Predictions of a model fitted to DFT (not calculations).

a-SiO2–Mo3Cd interface / ML-r²SCAN (remark: a learned potential made the glass) / unrelaxed interfacial separation energy per unit area 0.56 J/m²
InPt on amorphous SiO2 / ML-r²SCAN (remark: a learned potential made the glass) / unrelaxed interfacial separation energy per unit area 0.17 J/m²
a-ZrO2–crystalline Zn3AlN4 interface / ML-r²SCAN (remark: a learned potential made the glass) / unrelaxed interfacial separation energy per unit area 2.58 J/m²
a-SiO2–W3Ru interface / ML-r²SCAN (remark: a learned potential made the glass) / unrelaxed interfacial separation energy per unit area 1.52 J/m²
MnTi on amorphous SiO2 / ML-r²SCAN (remark: a learned potential made the glass) / unrelaxed interfacial separation energy per unit area 2.62 J/m²
a-HfO2–OsSi interface, with 7 interfacial O atoms per nm² / ML-r²SCAN (remark: a learned potential made the glass) / unrelaxed interfacial separation energy per unit area 2.93 J/m²
a-Al2O3–Hf3Zr interface / ML-r²SCAN (remark: a learned potential made the glass) / unrelaxed interfacial separation energy per unit area 3.83 J/m²
a-HfSiO4–crystalline NbZrC2 interface / ML-r²SCAN (remark: a learned potential made the glass) / unrelaxed interfacial separation energy per unit area 1.18 J/m²
a-HfO2–largely disordered BaRu interface, with 2 interfacial O atoms per nm² / ML-r²SCAN (remark: a learned potential made the glass) / unrelaxed interfacial separation energy per unit area 2.71 J/m²
a-HfSiO4–crystalline V3Al interface, with 7 interfacial O atoms per nm² / ML-r²SCAN (remark: a learned potential made the glass) / unrelaxed interfacial separation energy per unit area 1.23 J/m²
a-HfO2–Cd3Pd interface / ML-r²SCAN (remark: a learned potential made the glass) / unrelaxed interfacial separation energy per unit area 0.66 J/m²
a-HfO2–crystalline Ti3HfN4 interface, with 4.5 interfacial O atoms per nm² / ML-r²SCAN (remark: a learned potential made the glass) / unrelaxed interfacial separation energy per unit area 4.81 J/m²
a-Al2O3–crystalline Zr3ScN4 interface, with 4.5 interfacial O atoms per nm² / ML-r²SCAN (remark: a learned potential made the glass) / unrelaxed interfacial separation energy per unit area 4.44 J/m²
MoNb on amorphous HfSiO4 / ML-r²SCAN (remark: a learned potential made the glass) / unrelaxed interfacial separation energy per unit area 1.87 J/m²
Lu3Pd on amorphous HfO2 with 4.5 O/nm² between them / ML-r²SCAN (remark: a learned potential made the glass) / unrelaxed interfacial separation energy per unit area 4.21 J/m²
a-HfO2–largely disordered Au3Cr interface, with 4.5 interfacial O atoms per nm² / ML-r²SCAN (remark: a learned potential made the glass) / unrelaxed interfacial separation energy per unit area 2.89 J/m²